Surrogate-model predictions

At the surrogate r²SCAN+rVV10 level, the cubic AcH2(111)/hexagonal Pd2Si(10-10) interface shows an ideal work of separation of 2.45 J m-2. According to surrogate r²SCAN+rVV10, the X1 oxyorthosilicate-structured La2SiO5(100)–RuAl(110) interface (remark: this method failed a lab check: a work of adhesion's change between two substrates) has an ideal work of separation of 1.12 J m-2.